Machine-learning estimates, not calculations

{"compound": "NbSe2(0001) (P6_3/mmc)/Ag2F(10-10) (P-3m1) stack", "method": "ML-predicted r²SCAN+rVV10", "ideal work of separation (W_sep) [J/m^2]": 0.8}